Predictions of a model fitted to DFT for materials that may not exist.

[an ML model of a learned potential] amorphous Si59Mg30Y11 oxide: ρ = 2.8 g/cm3
[an ML model of a learned potential] amorphous Si44Al32Ta15Ti9 oxide: ρ = 3.2 g/cm3
[an ML model of a learned potential] (MgO)0.505(SiO2)0.419(Y2O3)0.075 glass: ρ = 3.2 g/cm3
[an ML model of a learned potential] Si0.41Mg0.4La0.19O1.058N0.298 glass: ρ = 3.7 g/cm3
[an ML model of a learned potential] Ge23Si31Te19S27 glass (at.%): ρ = 3.4 g/cm3
[an ML model of a learned potential] amorphous Si79Y11Ta10 oxide: ρ = 3.0 g/cm3
[an ML model of a learned potential] amorphous Ge15Se77S8: ρ = 3.8 g/cm3
[an ML model of a learned potential] Ge19Sb26Te55 glass (at.%): ρ = 5.8 g/cm3